Machine-learning estimates, not calculations

Calculations on the rhombohedral RbHoS2(10-14)/orthorhombic BaZnOS(010) interface with estimated r2SCAN+rVV10 yield a work of separation of 0.5 J/m².